Calculated results with some random noise added

crystal, space group, system, functional, remark, result
"SiGe, ordered as zinc blende (the real alloy is random)", -, As_Si-C_Si pair, approximate HSE06, As_Si–C_Si(+1) can rearrange into a lower defect; at or just beyond a band edge in HSE06, thermodynamic +1/0 level above the valence band 1.01 eV
bulk 2H-WSe2, -, oxygen on the selenium site paired with rhenium at a tungsten site, approximate HSE06, -, thermodynamic 0/-1 level above the valence band 1.67 eV
hexagonal La2O3, -, nearest-neighbor pair of an O_i interstitial and an oxygen interstitial, approximate HSE06, -, (-2/-4) level measured from the valence band maximum 2.1 eV
wurtzite ZnO, P63mc, N on the O sublattice immediately neighbouring the Li_Zn substitutional defect, approximate HSE06, the host may rearrange around Li_Zn–N_O(+4); the host may rearrange around Li_Zn–N_O(+2), transition level for +4/+2 relative to the VBM 0.03 eV
α-Al2O3, -, complex of an empty O lattice site and substitutional La on the Al site at nearest-neighbour separation, approximate HSE06, a lower state of La_Al–v_O(+3) may be missing, ε(+3/+2) referenced to the valence band edge 0.24 eV
w-AlN, -, Ga_Al substitutional defect and one Zn atom in place of a host Al atom side by side, approximate HSE06, -, (+1/0) level measured from the valence band maximum 0.09 eV
β-Ga2O3, -, Fe in place of one Ga atom, approximate HSE06, -, thermodynamic +1/0 level above the valence band 0.96 eV
alpha-quartz SiO2, -, complex of Ge on the Si site and a missing O atom, approximate HSE06, the host may rearrange around Ge_Si–v_O(-2), transition level for -1/-2 relative to the VBM 6.84 eV
monoclinic HfO2, P21/c, nearest-neighbour configuration of substitutional W on the Hf site and Ba at a site normally held by Hf, approximate HSE06, -, transition level above valence band (0/-1) 3.15 eV
4H-SiC, -, substitutional Ga on the Si sublattice paired with a vacant C site, approximate HSE06, -, E(0/-1) − E_VBM 2.36 eV
β-Si3N4, P63/m, O_N substitutional defect with O at a site normally held by N as its nearest neighbour, approximate HSE06, -, +2/0 ionization level above the VBM 2.95 eV
monoclinic ZrO2, -, complex of a F_O substitution and a magnesium atom occupying a zirconium site, approximate HSE06, the host may rearrange around F_O–Mg_Zr(+1), thermodynamic +1/-1 level above the valence band 0.83 eV
"Hf0.5Zr0.5O2 in hafnia's polar orthorhombic form, with Hf and Zr in alternate (001) planes", -, Zr vacancy paired with the O monovacancy at nearest-neighbour distance, approximate HSE06, -, position of the -3/-4 level above the VBM 4.99 eV
bixbyite Y2O3, -, O_i defect immediately neighbouring a single O interstitial, approximate HSE06, O_i–O_i(-4) is lower with its parts further apart, -2/-4 thermodynamic level (from VBM) 2.88 eV
silicon, -, B on Si's site next to interstitial Cr, approximate HSE06, -, ε(+1/0) above the valence band maximum 0.23 eV
CaF2, Fm-3m, vacant Ca site adjacent to Na on the Ca sublattice, approximate HSE06, the host may rearrange around Na_Ca–v_Ca(-1), ε(-1/-2) referenced to the valence band edge 2.3 eV
wurtzite BeO, P63mc, V_O defect as a nearest neighbour of a vacancy left by a missing Be atom, approximate HSE06, -, +2/+1 level relative to the VBM 0.94 eV
bulk 2H-WS2, -, 1NN complex of the Cl-on-S substitution with Mo substituting for W, approximate HSE06, -, thermodynamic +1/0 level above the valence band 0.93 eV
zinc-blende GaSb, -, nearest-neighbour configuration of Te occupying one Sb site and a vacancy on the Sb sublattice, approximate HSE06, Te_Sb–v_Sb(0) can rearrange into a lower defect; the host may rearrange around Te_Sb–v_Sb(0); Te_Sb–v_Sb can rearrange into a lower defect, thermodynamic charge transition level (0/-2) from the valence band 0.87 eV
anatase TiO2, I41/amd, Mg on Ti's site next to N on O's site, approximate HSE06, -, thermodynamic charge transition level (+2/0) from the valence band 2.86 eV
zinc-blende ZnTe, -, one P atom in place of a host Te atom next to an interstitial H atom, approximate HSE06, -, position of the 0/-2 level above the VBM 1.85 eV
sphalerite (ZnS), -, Ag_Zn-Cl_S complex, approximate HSE06, -, +1/0 charge-state transition energy above the VBM 0.83 eV
wurtzite GaN, -, B on the Ga site beside As substituting for N, approximate HSE06, -, transition level above valence band (+1/0) 0.37 eV
zircon (ZrSiO4), -, N substituting for O, approximate HSE06, -, "+1/0 level, VBM-referenced 1.13 eV"